Na6CaBr8 [Cmcm] by ML-r2SCAN+rVV10 shifted to the HSE06 gap → η$_{max}$ of an ideal 0.5 μm thick solar cell (direct transitions only) 0.0 %